Surrogate-model predictions

estimated hybrid DFT (HSE06) run on 4H-SiC, vanadium replacing silicon complexed with vanadium replacing silicon finished: binding energy of the complex for p-type limit, E_F = E_v (energy cost of separating the pair) = -0.3 eV
ML-estimated DFT (r2SCAN) run on zinc-blende BN [F4̄3m, no. 216], bromine diffusing interstitially, q=-1 finished: migration barrier = 2.57 eV
estimated hybrid DFT (HSE06) run on quartz (SiO₂) [P3₂21, no. 154], arsenic replacing oxygen complexed with scandium replacing silicon (AsO–ScSi) (remark: shallow levels aren't counted) finished: (4+/3+) transition level below the conduction band = 7.38 eV
estimated hybrid DFT (HSE06) run on sinoite (Si₂N₂O), calcium replacing silicon complexed with a missing silicon atom (CaSi–VSi) (remark: shallow levels aren't counted) finished: (-/2-) double acceptor level below the conduction band = 3.51 eV
ML-predicted hybrid DFT (HSE06) run on cubic BAs [F-43m], Mg on B's site next to interstitial Cl finished: binding energy of the complex for (Mg(B)-Clᵢ)⁻ from Mg(B)⁻ + Clᵢ⁰ (energy cost of separating the pair) = 0.56 eV
ML-hybrid DFT (HSE06) run on α-Al₂O₃ [R3̄c, no. 167], carbon replacing oxygen complexed with iron replacing aluminum (CO–FeAl) finished: binding energy of the complex for (C(O)-Fe(Al))³⁻ from C(O)²⁻ + Fe(Al)⁻ (energy cost of separating the pair) = -0.31 eV
ML-predicted DFT (r2SCAN) run on rutile GeO₂ [P4₂/mnm, no. 136], gallium diffusing interstitially, q=+3 finished: migration barrier = 0.33 eV
ML-estimated hybrid DFT (HSE06) run on tetragonal SrTiO3 [I4/mcm], Te on O's site next to a vacancy of Sr finished: binding energy of the complex for (Te(O)-v(Sr))⁴⁺ from Te(O)⁶⁺ + v(Sr)²⁻ (energy cost of separating the pair) = 2.44 eV
ML-hybrid DFT (HSE06) run on wurtzite ZnO [P6₃mc, no. 186], tin replacing zinc complexed with yttrium replacing zinc (SnZn–YZn) finished: binding energy of the complex for (Sn(Zn)-Y(Zn))³⁺ from Sn(Zn)²⁺ + Y(Zn)⁺ (energy cost of separating the pair) = -0.84 eV
ML-predicted DFT (r2SCAN) run on C54 TiSi₂ [Fddd, no. 70], migration of the Mg(Si)–v(Si) pair finished: migration barrier = 1.18 eV
estimated DFT (r2SCAN) run on ZrO2 [P21/c], C migration by the interstitial mechanism, monoclinic, charge 0 finished: migration barrier = 2 eV
ML-hybrid DFT (HSE06) run on cubic Y₂O₃ [Ia3̄, no. 206], missing yttrium atom complexed with an interstitial lithium atom (v(Y)–Liᵢ) (remark: shallow levels aren't counted) finished: (2+/+) double donor level above the valence band = 0.58 eV